Values estimated by a neural network for possibly hypothetical materials (not simulated directly)

| Formula | Symmetry | System | Functional | Remark | Acceptor ionization energy (0/−) [eV] |
|---|---|---|---|---|---|
| Ba2CaAl2P4 | C2/m | Ge on P's site | ML-r2SCAN+rVV10 with HSE06 band edges | further charges may be stable | 0.44 |